Estimates for ideal, clean interfaces

[ML-r2SCAN+rVV10] trigonal ZrTe2(0001)/β-BiF3(101) junction (remark: this method failed a lab check: work of separation): ideal work of separation = 0.21 J m⁻²